Estimates, from a fitted model

Table. ML-estimated C44 [GPa].
YbNi4 | 71
V5As3 | 69
La3Cr29Si4B10 | 120
Cd2IrO4 | 47
Zn4TeS3 | 41
Nb3FeSi3 | 130
Cu0.15Ni0.85 | 110
CoTa0.6Nb1.4O6 | 72